Estimates for ideal, clean interfaces

ML-estimated r2SCAN+rVV10 gives NiS(11$\bar{2}$0) on top of PbF$_2$(111) (remark: this method failed a lab check: work of separation) a work of separation per unit area of 0.54 J m⁻².
ML-estimated r2SCAN+rVV10 predicts that LuIr$_2$(111) on top of CuTe(001) has a work of separation per unit area of 1.66 J m⁻².
ML-estimated r2SCAN+rVV10 predicts that Zr5Si3(10-10) [P63/mcm]/LaCrO3(001) [Pnma] (remark: this method failed a lab check: work of separation) has a work of separation per unit area of 3.34 J m⁻².
ML-estimated r2SCAN+rVV10 gives NbAu$_2$(10$\bar{1}$0) on top of SrSb$_2$O$_6$(11$\bar{2}$0) (remark: this method failed a lab check: work of separation) a work of separation per unit area of 3.71 J m⁻².
ML-estimated r2SCAN+rVV10 gives V$_6$Si$_5$(011) on top of SnS(100) (remark: this method failed a lab check: work of separation) a work of separation per unit area of 1.37 J m⁻².
ML-estimated r2SCAN+rVV10 predicts that cubic GeTe(111) on top of Rb$_2$S$_3$(110) has a work of separation per unit area of 0.42 J m⁻².
ML-estimated r2SCAN+rVV10 predicts that NdHg(100) on top of YB$_{12}$(100) has a work of separation per unit area of 3.34 J m⁻².
ML-estimated r2SCAN+rVV10 predicts that Hf-terminated HfB$_2$(0001) covered by Mo(110) (remark: this method has passed no lab check, and failed one on pairs that react) has an interface separation energy of 5.03 J m⁻².
ML-estimated r2SCAN+rVV10 gives ScB$_{12}$(111) on top of TcP$_3$(100) (remark: this method failed a lab check: work of separation) a work of separation per unit area of 2.94 J m⁻².
ML-estimated r2SCAN+rVV10 gives CuAl$_2$(110) on top of ThS$_2$(001) (remark: this method failed a lab check: work of separation) a work of separation per unit area of 1.16 J m⁻².
ML-estimated r2SCAN+rVV10 gives YH$_2$(110) on top of Ca$_3$SiO(001) (remark: this method failed a lab check: work of separation) a work of separation per unit area of 1.42 J m⁻².
ML-estimated r2SCAN+rVV10 gives BaSiF$_6$(10$\bar{1}$0) on top of ZnAl$_2$S$_4$(100) a work of separation per unit area of 0.47 J m⁻².
ML-estimated r2SCAN+rVV10 gives R-3c Al6Ge5(11-20) on R-3m YOF(01-12) a work of separation per unit area of 1.15 J m⁻².
ML-estimated r2SCAN+rVV10 predicts that Y$_2$BiO$_2$(001) on top of Fe(100) has a work of separation per unit area of 2.16 J m⁻².
ML-estimated r2SCAN+rVV10 predicts that Ta$_2$C(10$\bar{1}$0) on top of 4H SiC(10$\bar{1}$0) (remark: this method failed a lab check: work of separation) has a work of separation per unit area of 5.12 J m⁻².
ML-estimated r2SCAN+rVV10 predicts that Pm-3m NbIr3(110) on P-3m1 AgScSe2(0001) (remark: this method failed a lab check: work of separation) has a work of separation per unit area of 2.16 J m⁻².
ML-estimated r2SCAN+rVV10 gives Au$_2$O$_3$(110) on top of Bi$_2$O$_2$Se(103) a work of separation per unit area of 2.23 J m⁻².
ML-estimated r2SCAN+rVV10 predicts that Hf$_5$Al$_3$N(0001) on top of NiB(111) has a work of separation per unit area of 3.75 J m⁻².
ML-estimated r2SCAN+rVV10 predicts that NdMg$_2$(110) on top of Nb$_5$Te$_4$(110) has a work of separation per unit area of 1.41 J m⁻².
ML-estimated r2SCAN+rVV10 predicts that TaSi$_2$(0001) covered by Ir(001) (remark: this method has passed no lab check, and failed one on pairs that react) has an interface separation energy of 5.74 J m⁻².
ML-estimated r2SCAN+rVV10 gives P-43m Cu3TaTe4(100) on P-42m AgIn5Se8(001) a work of separation per unit area of 0.86 J m⁻².
ML-estimated r2SCAN+rVV10 predicts that Mg(10$\bar{1}$0) on top of Pt$_2$Si(101) has a work of separation per unit area of 2.61 J m⁻².
ML-estimated r2SCAN+rVV10 predicts that I41/amd WB(001) on Fm-3m Au(100) has a work of separation per unit area of 2.71 J m⁻².
ML-estimated r2SCAN+rVV10 gives I-42d ZnSnSb2(101) on P21/m V2O5(001) a work of separation per unit area of 0.82 J m⁻².
ML-estimated r2SCAN+rVV10 gives ThNi$_2$(10$\bar{1}$0) on top of Zr$_2$Se(100) a work of separation per unit area of 3.1 J m⁻².
ML-estimated r2SCAN+rVV10 gives TiB(001) on top of DyNiSb(110) (remark: this method failed a lab check: work of separation) a work of separation per unit area of 2.87 J m⁻².
ML-estimated r2SCAN+rVV10 predicts that δ-NbN(100) on top of TiSe(10$\bar{1}$0) has a work of separation per unit area of 0.96 J m⁻².
ML-estimated r2SCAN+rVV10 predicts that Hf$_3$Si$_2$(100) on top of ScAl$_3$(100) has a work of separation per unit area of 3.06 J m⁻².
ML-estimated r2SCAN+rVV10 gives LaH$_2$(111) on top of Mo$_2$GaC(0001) a work of separation per unit area of 2.61 J m⁻².
ML-estimated r2SCAN+rVV10 gives TiB(101) on top of NbIr(110) a work of separation per unit area of 4.93 J m⁻².
ML-estimated r2SCAN+rVV10 predicts that HfSiO$_4$(101) covered by Ni(111) (remark: this method failed a lab check: a work of adhesion's change between two substrates) has an interface separation energy of 1.46 J m⁻².
ML-estimated r2SCAN+rVV10 predicts that Ta$_3$N$_5$(001) on top of InAs(110) has a work of separation per unit area of 0.68 J m⁻².